Estimated by a model fitted to DFT

rhombohedral LiTaO3, diffusion of interstitial gold, 1- charge state / estimated DFT (r2SCAN) / migration barrier 1.04 eV
zinc-blende ZnSe, diffusion of interstitial iron, 3+ charge state / surrogate DFT (r2SCAN) / migration barrier 0.73 eV